Surrogate-model predictions

## monoclinic HfO2 in P21/c, interstitial Fe atom and W occupying one Hf site side by side
estimated HSE06 results
remark: shallow levels aren't counted
location of ε(+5/+4) above the valence band edge: 1.28 eV

## 3C-SiC in F-43m, substitutional Al on the Si sublattice paired with a N_i interstitial
ML-predicted HSE06 results
binding energy of the pair in charge state -1: 0.3 eV